Estimates from a network trained on simulations for possibly hypothetical materials (not calculations):

When hafnium (0001)/β-NaFeO2-type lithium gallate (100) is calculated with ML-r2SCAN+rVV10 (remark: this method failed a lab check), the interfacial work of adhesion (bounded above by 2γ of the metal) is 3.20 J m-2.
We ran ML-r2SCAN+rVV10 on hexagonal indium nitride (10-10) with a cubic barium telluride (100) overlayer and found that its potential step due to the interface dipole is -0.99 eV.
We ran ML-r2SCAN meta-GGA on ZrCu₂Sr₂S₅ (C2/m) and found that its cV(298 K) is 0.418 J/g·K.
We ran ML-r2SCAN meta-GGA on In₄RuSr (Pmma) and found that its Young's modulus of elasticity is 80 GPa.
We ran ML-r2SCAN meta-GGA on ZrHfSc (I4mm) and found that its reflectance at 450 nm is 48.8 %.
When P42/nmc HfO2(100) on P42/mnm SnO2(110) is calculated with ML-r2SCAN+rVV10, the minimum interfacial distance is 2.00 angstrom.
When CoGePt2 (Amm2) is calculated with ML-r2SCAN meta-GGA, the Im ε_inter at ħω = 0.5 eV is 42.9.
When Ir₃Ca₂O₈ (C2/m) is calculated with ML-r2SCAN meta-GGA, the mh* (DOS) is 6.9 mₑ.
We ran ML-r2SCAN meta-GGA on Mg₂KCsAs₂ (P4mm) and found that its hole Fröhlich parameter αh is 1.89.
When SPdZn (P-6m2) is calculated with ML-r2SCAN meta-GGA, the minimum plasma frequency is 2.61 eV.
We ran ML-r2SCAN meta-GGA on SnAg₂BaTe₄ (I222) and found that its highest piezoelectric harvester figure of merit is 0.20 GPa.
When Cs₂SbCl₃F₂ (P-1) is calculated with ML-r2SCAN+rVV10, the density-of-states mass of conduction electrons is 2.8 mₑ.